Learned estimates of DFT results for materials that may not exist (not simulated directly)

When a (111) slab of Be2GaGe2N5 [C2221] (from the bulk band edges) is calculated with ML-r2SCAN meta-GGA, the ionization potential is 6.33 eV.
When the (010) surface of SrCaZn2F8 [P2/c] (from the bulk band edges) is calculated with ML-r2SCAN meta-GGA, the ionization potential is 8.34 eV.
We ran ML-HSE06 hybrid DFT on a (01-12) slab of Mg4Cr3GaCoO15 [R-3c] (from the bulk band edges) and found that its ionization potential is 7.74 eV.
We ran ML-r2SCAN meta-GGA on a (310) slab of CuAlCr4S8 [F-43m] (from the bulk band edges) and found that its ionization potential is 5.81 eV.
We ran ML-HSE06 hybrid DFT on a (100) slab of Mg2NiO4 [Cmmm] (from the bulk band edges) and found that its ionization potential is 7.76 eV.
We ran ML-r2SCAN+rVV10 on a (010) slab of Na2GeTe3 [Cc] (from the bulk band edges) and found that its ionization potential is 4.94 eV.
We ran ML-HSE06 hybrid DFT on the (100) surface of Sr2GeSe2S2 [Ama2] (from the bulk band edges) and found that its ionization potential is 5.30 eV.
When a (100) slab of RuGa [P213] (from the bulk band edges) is calculated with ML-HSE06 hybrid DFT, the ionization potential is 4.79 eV.